Surrogate-model predictions for known or invented materials (not simulated directly).

When the (101̄1) hexagonal TcRu surface in P6̄m2, hexagonal is calculated with ML-r2SCAN meta-GGA, the specific surface energy is 3.2 J/m2.

When the (001) tetragonal PtCoLaAs₂ surface in I4̄m2, tetragonal is calculated with ML-r2SCAN meta-GGA, the specific surface energy is 0.9 J/m2.

When the In₀.₇₅Ga₀.₂₅As₀.₉₃₇₅Sb₀.₀₆₂₅/In₀.₄₃₇₅Al₀.₅₆₂₅As₀.₅P₀.₅ interface on GaAs(001) is calculated with ML-HSE06 + SOC (remark: this method failed a lab check), the valence band offset ΔE_v (positive if lower in In₀.₄₃₇₅Al₀.₅₆₂₅As₀.₅P₀.₅) is 0.8 eV.

We ran ML-r2SCAN meta-GGA on AlSiScON glass (20.4 at.% Al, 17.6 at.% Si, 2 at.% Sc, 42 at.% O and 18 at.% N) (remark: a learned potential made the glass) and found that its energy of formation is -2.4 eV per atom.